Machine-learning estimates, not calculations

[surrogate HSE06] monoclinic gallium(III) oxide, fluorine–selenium complex (FO–SeO): binding energy E_b ((F_O-Se_O)⁺¹ formed from F_O⁺¹ + Se_O⁰, energy released on pairing) = 0.17 eV
[ML-estimated HSE06] zinc-blende indium(III) phosphide, hafnium–fluorine complex (Hf_In–F_i): binding energy E_b (neutral pair from neutral constituents, energy released on pairing) = 1.73 eV
[estimated HSE06] monoclinic HfO2 in P21/c, As on Hf's site next to C on O's site (remark: shallow levels aren't counted): (+1/−1) transition level above the valence band = 2.98 eV
[ML-HSE06] 4H-silicon carbide, titanium–zinc complex (TiSi–ZnC) (remark: shallow levels aren't counted): (0/−1) acceptor level above the valence band = 1.32 eV
[ML-predicted HSE06] alpha-quartz germania in P3_121, #152, tungsten–nitrogen complex (W_Ge–N_i) (remark: shallow levels aren't counted): (+3/+2) triple donor level above the valence band = 0.72 eV
[ML-estimated HSE06] rhombohedral perovskite LAO, copper–fluorine complex (Cu_i–F_i) (remark: shallow levels aren't counted): (0/−2) transition level above the valence band = 5.09 eV
[ML-HSE06] hafnium orthosilicate in I4_1/amd, #141, carbon–fluorine complex (CHf–FO): binding energy E_b ((C_Hf-F_O)⁺¹ formed from C_Hf⁰ + F_O⁺¹, energy released on pairing) = 1.28 eV
[ML-estimated HSE06] HZO in Pc, #7, magnesium–zirconium complex (MgZr–ZrO), an ordered alloy: binding energy E_b (E_F at midgap, energy released on pairing) = 2.8 eV